Surrogate-model predictions

{"compound": "P42/mnm CrO2(100) on Cmcm CaAg(010)", "method": "surrogate r2SCAN+rVV10", "work of separation [J/m²]": 2.94}